ML-r²SCAN+U predicts that BaMgO2 [P2_1/m] (at 300 kelvin) has a median group velocity of heat-carrying phonons of 2.63 km s⁻¹.
ML-r²SCAN predicts that InIrCa6 [I4/mmm] has a density of states at the Fermi level of 0.73 per eV per atom.